Approximate values: calculated results with some random noise added.

Using approximate r2SCAN+rVV10 with HSE06 band edges, we find that the valence band offset E_v(Bi2O2Te) − E_v(BaMoO4) for tetragonal bismuth oxytelluride (112) on tetragonal barium molybdate (101) is 2.95 eV.
For orthorhombic tantalum(V) nitride (001) on orthorhombic potassium triselenide (100), the valence band offset E_v(Ta3N5) − E_v(K2Se3) expected from approximate r2SCAN+rVV10 with HSE06 band edges is about -0.33 eV.
For R3m BaTiO3(11-20) on I41/amd NbBO4(100), approximate r2SCAN+rVV10 with HSE06 band edges gives the valence band offset E_v(BaTiO3) − E_v(NbBO4) as -0.9 eV.
For a system consisting of orthorhombic magnesium silicon nitride (100) on cubic strontium titanate (110), the approximate r2SCAN+rVV10 with HSE06 band edges valence band offset E_v(MgSiN2) − E_v(SrTiO3) is 1.7 eV.
When orthorhombic calcium chloride (100) on tetragonal barium peroxide (110) is treated with approximate r2SCAN+rVV10 with HSE06 band edges, the valence band offset E_v(CaCl2) − E_v(BaO2) is about -2.99 eV.
Density functional theory with approximate r2SCAN+rVV10 with HSE06 band edges puts the valence band offset E_v(Si) − E_v(InGaP2) for cubic silicon(100) on tetragonal InGaP2(100) [zincblende (110)] at about 0.38 eV.
The approximate r2SCAN+rVV10 with HSE06 band edges result for the valence band offset E_v(Ho2O2Se) − E_v(MnPS3) of trigonal Ho2O2Se(0001) on monoclinic manganese phosphorus trisulfide (001) (remark: 4f levels left out) is about 2.27 eV.
Approximate r2SCAN+rVV10 with HSE06 band edges valence band offset E_v(Y3GaO6) − E_v(GeTe) for orthorhombic Y3GaO6(110) on cubic germanium telluride (110): -3.9 eV.
